# Approximate values from a learned model for materials that may not exist

| Formula | Functional | Remark | n-type SBH [eV] |
|---|---|---|---|
| TiB2 on Ge(110) | ML-r2SCAN with HSE06 band edges | this method failed a lab check | 0.48 |
| Pd₂Ge deposited on Ge(111) | ML-r2SCAN with HSE06 band edges | this method failed a lab check | 0.64 |